Surrogate-model predictions

compound; system; theory; defect-pair binding energy for Mn_Hf(0) + N_O(0) → Mn_Hf–N_O(0) [eV]
polar orthorhombic HfO2; Mn on the Hf sublattice and N at a site normally held by O side by side; ML-predicted HSE06; 0.89